Approximate values: calculated results with some random noise added.

For Br in the Ni matrix (T = 500 K), we find the approximate r²SCAN free energy of segregation to grain boundaries to be about -1.3 eV.
We consider I in the Ti matrix (T = 500 K), for which the approximate r²SCAN free energy of segregation to grain boundaries is -0.79 eV.
Q: What is the approximate r²SCAN free energy of segregation to grain boundaries for Ge in Al at 850 K? A: -0.40 eV.
According to approximate r²SCAN, the free energy of segregation to grain boundaries for Os in the Cu matrix (T = 550 K) equals about 0.0 eV.
